Estimated by a model fitted to DFT

{"compound": "P6/mmm CoSn(10-10) on P63mc AlN(11-20)", "method": "surrogate r²SCAN+rVV10", "remark": "this method failed a lab check: work of separation", "ideal work of separation (W_sep) [J m⁻²]": 1.76}
{"compound": "interface between potassium(110) and cobalt disilicide (110)", "method": "surrogate r²SCAN+rVV10", "remark": "this method has passed no lab check, and failed one on pairs that react", "separation work [J m⁻²]": 1.28}
{"compound": "tellurium(10-10) [P3_121]/cuprous chromite (1-102) [R-3m] stack", "method": "surrogate r²SCAN+rVV10", "ideal work of separation (W_sep) [J m⁻²]": 0.59}
{"compound": "nickel ferrite (100) [Imma] [spinel (110)]/lead sulfide (110) [Fm-3m] stack", "method": "surrogate r²SCAN+rVV10", "ideal work of separation (W_sep) [J m⁻²]": 0.9}
{"compound": "TaNi2(001) [I4/mmm]/rubidium azide (001) [I4/mcm] stack", "method": "surrogate r²SCAN+rVV10", "remark": "this method failed a lab check: work of separation", "ideal work of separation (W_sep) [J m⁻²]": 1.16}
{"compound": "SrPd2(100) [Fd-3m]/lithium hydroxide (001) [P4/nmm] stack", "method": "surrogate r²SCAN+rVV10", "remark": "this method failed a lab check: work of separation", "ideal work of separation (W_sep) [J m⁻²]": 0.9}
{"compound": "zirconium(10-10) [P6_3/mmc]/PtGeSe(100) [Pca2_1] stack", "method": "surrogate r²SCAN+rVV10", "remark": "this method failed a lab check: work of separation", "ideal work of separation (W_sep) [J m⁻²]": 3.35}
{"compound": "Pm-3m ScPt(110) on Fd-3m LiGa(110)", "method": "surrogate r²SCAN+rVV10", "ideal work of separation (W_sep) [J m⁻²]": 1.84}
{"compound": "Sr2Nb5O9(001) [P4/mmm]/titanium monoboride (001) [Pnma] stack", "method": "surrogate r²SCAN+rVV10", "ideal work of separation (W_sep) [J m⁻²]": 3.5}
{"compound": "hafnium(10-10) [P6_3/mmc]/Gd2BiO2(101) [I4/mmm] stack", "method": "surrogate r²SCAN+rVV10", "ideal work of separation (W_sep) [J m⁻²]": 2.74}
{"compound": "Fm-3m TaC(100) on I-42d MgGeP2(001)", "method": "surrogate r²SCAN+rVV10", "remark": "this method failed a lab check: work of separation", "ideal work of separation (W_sep) [J m⁻²]": 1.33}
{"compound": "Pd13Te3(111) [Fd-3m]/bismuth(0001) [R-3m] stack", "method": "surrogate r²SCAN+rVV10", "ideal work of separation (W_sep) [J m⁻²]": 1.64}
{"compound": "thorium monophosphide (100) [Fm-3m]/YGe3(021) [Cmcm] stack", "method": "surrogate r²SCAN+rVV10", "ideal work of separation (W_sep) [J m⁻²]": 1.29}
{"compound": "Pm-3m NbIr3(110) on F-43m YPtSb(110)", "method": "surrogate r²SCAN+rVV10", "remark": "this method failed a lab check: work of separation", "ideal work of separation (W_sep) [J m⁻²]": 3.76}
{"compound": "scandium fluoride (110) [Pm-3m]/Si3Ge(112) [P-4m2] [diamond structure (110)] stack", "method": "surrogate r²SCAN+rVV10", "ideal work of separation (W_sep) [J m⁻²]": 1.27}
{"compound": "ruthenium diantimonide (110) [Pnnm]/lanthanum scandate (100) [Pnma] stack", "method": "surrogate r²SCAN+rVV10", "ideal work of separation (W_sep) [J m⁻²]": 0.68}
{"compound": "dihafnium sulfide (0001) [P6_3/mmc]/zinc telluride (111)B [F-43m] stack", "method": "surrogate r²SCAN+rVV10", "remark": "this method failed a lab check: work of separation", "ideal work of separation (W_sep) [J m⁻²]": 2.26}
{"compound": "I222 Ag2BaSnSe4(010) on Cmce KO(111)", "method": "surrogate r²SCAN+rVV10", "ideal work of separation (W_sep) [J m⁻²]": 0.28}
{"compound": "FeCo(110) [Pm-3m]/KInTe2(100) [I4/mcm] stack", "method": "surrogate r²SCAN+rVV10", "remark": "this method failed a lab check: work of separation", "ideal work of separation (W_sep) [J m⁻²]": 1.41}
{"compound": "I4/mcm RbN3(101) on P-3m1 HfSe2(0001)", "method": "surrogate r²SCAN+rVV10", "ideal work of separation (W_sep) [J m⁻²]": 0.17}
{"compound": "Mo(110) on Nb2C(01−12) (anti-CdI2 structure)", "method": "surrogate r²SCAN+rVV10", "remark": "this method has passed no lab check, and failed one on pairs that react", "separation work [J m⁻²]": 3.99}
{"compound": "yttrium disilicide (101) [I4_1/amd]/pentatitanium trisilicide (10-10) [P6_3/mcm] stack", "method": "surrogate r²SCAN+rVV10", "ideal work of separation (W_sep) [J m⁻²]": 3.5}
{"compound": "platinum(110) [Fm-3m]/PrMg(100) [Pm-3m] stack", "method": "surrogate r²SCAN+rVV10", "ideal work of separation (W_sep) [J m⁻²]": 4.93}
{"compound": "dicobalt boride (211) [I4/mcm]/gallium(II) sulfide (0001) [P6_3/mmc] stack", "method": "surrogate r²SCAN+rVV10", "remark": "this method failed a lab check: work of separation", "ideal work of separation (W_sep) [J m⁻²]": 0.49}
{"compound": "Ta4N5(001) [I4/m]/titanium carbide (100) [Fm-3m] stack", "method": "surrogate r²SCAN+rVV10", "ideal work of separation (W_sep) [J m⁻²]": 2.58}
{"compound": "interface between yttrium(0001) and Sc-ended scandium diboride (11−21)", "method": "surrogate r²SCAN+rVV10", "remark": "this method has passed no lab check, and failed one on pairs that react", "separation work [J m⁻²]": 2.13}
{"compound": "zinc diselenide (110) [Pa-3]/zinc orthostannate (010) [Imma] [spinel (110)] stack", "method": "surrogate r²SCAN+rVV10", "ideal work of separation (W_sep) [J m⁻²]": 0.75}
{"compound": "tantalum phosphide (001) [I4_1md]/titanium diantimonide (101) [I4/mcm] stack", "method": "surrogate r²SCAN+rVV10", "ideal work of separation (W_sep) [J m⁻²]": 3.48}
{"compound": "scandium dodecaboride (100) [Fm-3m]/Ti3O(10-11) [P-31c] stack", "method": "surrogate r²SCAN+rVV10", "ideal work of separation (W_sep) [J m⁻²]": 4.8}
{"compound": "ZrPtGe(001) [Pnma]/LaNi2(111) [Fd-3m] stack", "method": "surrogate r²SCAN+rVV10", "ideal work of separation (W_sep) [J m⁻²]": 2.74}
{"compound": "IrGe(001) [Pnma]/alumina(100) [C2/m] stack", "method": "surrogate r²SCAN+rVV10", "remark": "this method failed a lab check: work of separation", "ideal work of separation (W_sep) [J m⁻²]": 0.52}
{"compound": "copper germanide (001) [Pmmn]/Ba2ZrS4(001) [I4/mmm] stack", "method": "surrogate r²SCAN+rVV10", "remark": "this method failed a lab check: work of separation", "ideal work of separation (W_sep) [J m⁻²]": 0.99}